# Approximate values from a learned model for possibly hypothetical materials (not first-principles results)

Compound  Symmetry  Method  Shear elastic modulus [GPa]
Ba₃Cd₂Ga₂Te₈  P1̄  ML-r2SCAN+rVV10  13.2
ScAlGa₄B₃₁N₃₇  P2₁/c  ML-r²SCAN  101
CdBeWMoN₄  R3m  ML-r²SCAN  117
Sr₆PdAgAu₂  R3  ML-r²SCAN  11.4
Ba₅Ni₉P₇  Cm  ML-r²SCAN  35.4
Sc₂Pd₃ZnGe₄  P4̄m2  ML-r²SCAN  24.4
AlOBr  R3m  ML-r2SCAN+rVV10  30.6
Mg₁₄In₃Ir₇  Pmc2₁  ML-r²SCAN  39.3
CuGeVS₄  Imma  ML-r²SCAN  46.4
HfTaMn₂  Fm3̄m  ML-r²SCAN  91
NaCuF₃  P2₁/c  ML-r2SCAN+U+rVV10  29.3
La₄CeN₅  I4  ML-r²SCAN  59
YLu₂Si₆Se₆N₃  Pnna  ML-r²SCAN  32.8
MgGa₂Te₄  Pc  ML-r²SCAN  16.1
Co2V2O7  I41/acd  ML-r²SCAN  47.8
Nd2Cr3Ge9Rh6  P-62m  ML-r²SCAN  69